ML estimates.

When amorphous Se60Ga22Hf18 oxide is calculated with ML-DFT (r2SCAN) (remark: a learned potential made the glass), the static dielectric constant is 9.5.
When amorphous Ge40Ga26Zn20Ni14 oxide is calculated with ML-DFT (r2SCAN) (remark: a learned potential made the glass), the static dielectric constant is 10.2.
When amorphous 93Ta2O5·7Al2O3 is calculated with ML-DFT (r2SCAN) (remark: a learned potential made the glass), the static dielectric constant is 17.6.
We ran ML-DFT (r2SCAN) on a-B59N19H22 (mass density 3.210 g cm⁻³) (remark: a learned potential made the glass) and found that its static dielectric constant is 11.0.
We ran ML-DFT (r2SCAN) on amorphous Sc44Ti43Al13 oxide (remark: a learned potential made the glass) and found that its static dielectric constant is 22.4.
When a-Nb29Te28Se43 is calculated with ML-DFT (r2SCAN) (remark: a learned potential made the glass), the static dielectric constant is 19.1.
When amorphous Mo43Nb29Si28 oxide is calculated with ML-DFT (r2SCAN) (remark: a learned potential made the glass), the static dielectric constant is 11.1.
When amorphous 78HfO2·12.8Al2O3·9.1Y2O3 is calculated with ML-DFT (r2SCAN) (remark: a learned potential made the glass), the static dielectric constant is 17.2.
We ran ML-DFT (r2SCAN) on a-Ge43Sb32Te25 (remark: a learned potential made the glass) and found that its static dielectric constant is 35.1.
We ran ML-DFT (r2SCAN) on a-Hf0.73Sc0.27O1.524N0.228 (remark: a learned potential made the glass) and found that its static dielectric constant is 21.1.
We ran ML-DFT (r2SCAN) on a-Sb18Se48S34 (remark: a learned potential made the glass) and found that its static dielectric constant is 12.9.
When a-Si64H36 (mass density 2.068 g cm⁻³) is calculated with ML-DFT (r2SCAN) (remark: a learned potential made the glass), the static dielectric constant is 11.9.
When a-Ti38Ge16Se46 is calculated with ML-DFT (r2SCAN) (remark: a learned potential made the glass), the static dielectric constant is 20.3.
We ran ML-DFT (r2SCAN) on amorphous 82SnO2·6.6Al2O3·8.7ZnO·2.7In2O3 (remark: a learned potential made the glass) and found that its static dielectric constant is 14.2.
When amorphous 50.4In2O3·20.5Ga2O3·29.1SiO2 is calculated with ML-DFT (r2SCAN) (remark: a learned potential made the glass), the static dielectric constant is 12.8.
When a-Mg0.48Hf0.42Sr0.1O0.149N0.847 is calculated with ML-DFT (r2SCAN) (remark: a learned potential made the glass), the static dielectric constant is 17.4.
We ran ML-DFT (r2SCAN) on amorphous Nb46Ti39Ge15 oxide (remark: a learned potential made the glass) and found that its static dielectric constant is 21.8.
When amorphous 88Nb2O5·12Ta2O5 is calculated with ML-DFT (r2SCAN) (remark: a learned potential made the glass), the static dielectric constant is 24.0.
We ran ML-DFT (r2SCAN) on amorphous 65.4SnO2·20.8Ta2O5·5Ga2O3·8.8ZnO (remark: a learned potential made the glass) and found that its static dielectric constant is 15.5.
We ran ML-DFT (r2SCAN) on amorphous 83In2O3·11.3SnO2·5.7Al2O3 (remark: a learned potential made the glass) and found that its static dielectric constant is 15.7.
We ran ML-DFT (r2SCAN) on a-Ge8Se18S74 (remark: a learned potential made the glass) and found that its static dielectric constant is 5.22.
We ran ML-DFT (r2SCAN) on amorphous Hf61Al30Mg9 oxynitride with 50% N (remark: a learned potential made the glass) and found that its static dielectric constant is 19.2.
When Ga50Al39Co11 metallic glass is calculated with ML-DFT (r2SCAN) (remark: a learned potential made the glass), the static dielectric constant is 16.8.
When a-Si17Te22Se61 is calculated with ML-DFT (r2SCAN) (remark: a learned potential made the glass), the static dielectric constant is 10.8.
When amorphous 48TiO2·47HfO2·5ZrO2 is calculated with ML-DFT (r2SCAN) (remark: a learned potential made the glass), the static dielectric constant is 23.7.
When amorphous 52.7SiO2·39.8TeO2·7.5P2O5 is calculated with ML-DFT (r2SCAN) (remark: a learned potential made the glass), the static dielectric constant is 8.7.
We ran ML-DFT (r2SCAN) on amorphous Si64Ti21Ca15 oxide (remark: a learned potential made the glass) and found that its static dielectric constant is 7.33.
We ran ML-DFT (r2SCAN) on a-Ga25Ge44Te31 (remark: a learned potential made the glass) and found that its static dielectric constant is 20.0.
When amorphous 58Al2O3·31.9TiO2·10.1La2O3 is calculated with ML-DFT (r2SCAN) (remark: a learned potential made the glass), the static dielectric constant is 13.6.
We ran ML-DFT (r2SCAN) on amorphous 79SiO2·21TeO2 (remark: a learned potential made the glass) and found that its static dielectric constant is 5.61.
We ran ML-DFT (r2SCAN) on a-Hf42Bi40Se18 (remark: a learned potential made the glass) and found that its static dielectric constant is 22.4.
We ran ML-DFT (r2SCAN) on a-Ge58Se42 (remark: a learned potential made the glass) and found that its static dielectric constant is 21.4.